Compound  Space group  Case  Functional  Remark  Result
Au3TaSc3Ge2  P-62m  -  ML-r2SCAN meta-GGA  -  predicted Eg 0.0 eV
Ti2AlC on a SiGe(110) substrate  -  -  ML-r2SCAN with HSE06 band edges  this method failed a lab check  barrier height ΦBn 0.5 eV
I-42m Cu2ZnGeS4(001) on Fm-3m CaS(100)  -  -  ML-r2SCAN+rVV10  this method failed a lab check  work of separation per unit area 0.8 J/m^2
C-terminated antiperovskite-structured Ti3AlC(001)/Pd(111) interface  -  -  ML-r2SCAN+rVV10  this method failed a lab check  interface separation energy 4.4 J/m^2
ZnCu3  P6_3/mmc  (10-12) facet  ML-r2SCAN+rVV10  -  surface energy per unit area 1.8 J/m^2
amorphous Si42Al42Sr16 oxide  -  -  ML-HSE06 hybrid DFT  a learned potential made the glass  predicted electronic gap counting tail states 5.5 eV
barium metasilicate  P4mm  (210) facet  ML-r2SCAN meta-GGA  -  E_vac − E_VBM 4.9 eV
CuZn2AsO6  C2/c  -  ML-r2SCAN meta-GGA  -  E_f -1.3 eV per atom
ordered Mg0.25Zn0.75Se  P-43m  point defect Cu_Mg  ML-HSE06 hybrid DFT  further charges may be stable  (0/−) CTL above the VBM 1.0 eV
GaNb4C2As  P-6m2  -  ML-r2SCAN meta-GGA  -  E_f -0.7 eV per atom
LiSbO2  Cc  point defect Vac_Li  ML-r2SCAN with HSE06 band edges  further charges may be stable  (0/−) CTL above the VBM 0.8 eV
BeMgSiGeN4  I-4  -  ML-r2SCAN+rVV10  -  incompressibility 198 GPa
GaNiZn  Pnma  -  ML-r2SCAN meta-GGA  -  shear modulus of elasticity 47 GPa
Cu2CdGeTeS3  Cm  (11-2) surface, from the bulk band edges  ML-r2SCAN meta-GGA  -  E_vac − E_VBM 5.3 eV
Te-Si-Ge-S glass (21 at.% Si, 12 at.% Ge and 8 at.% S, balance Te)  -  -  ML-r2SCAN+D3  a learned potential made the glass  form. energy 0.0 eV per atom
AlSn  Cmcm  Al and Sn on each other's sites, charge: 0  ML-r2SCAN meta-GGA  -  total energy change on exchanging the positions of two nearby atoms 0.5 eV
Au2PdY  Fmmm  -  ML-r2SCAN meta-GGA  -  predicted Eg 0.0 eV
Ni3SO6  R3  neutral Ni vacancy, Ni-rich  ML-r2SCAN+U  -  formation energy E_f 3.8 eV
Ti2O(0001) (P-3m1) on top of YVO4(100) (I4_1/amd)  -  -  ML-r2SCAN+rVV10  this method failed a lab check  work of separation per unit area 2.8 J/m^2
Ba3Si2As4  C2/c  point defect Ga_As  ML-r2SCAN+rVV10 with HSE06 band edges  further charges may be stable  (0/−) CTL above the VBM 1.0 eV
LaCu2 on CdSe(000-1)  -  -  ML-r2SCAN with HSE06 band edges  this method failed a lab check  barrier height ΦBn -0.3 eV
CrSi on an AlGaN2(0001) substrate  -  -  ML-r2SCAN with HSE06 band edges  this method failed a lab check  barrier height ΦBn 1.8 eV
Al4GaSr2Ge3  P-4m2  -  ML-r2SCAN meta-GGA  -  predicted Eg 0.0 eV
Tl5Rb25Se12O8  C2  -  ML-r2SCAN meta-GGA  -  electron effective mass m* 0.6 m₀